formula	theory	interfacial energy γ [J/m2]
ErH2/Ge(001) interface	ML-r2SCAN meta-GGA	0.38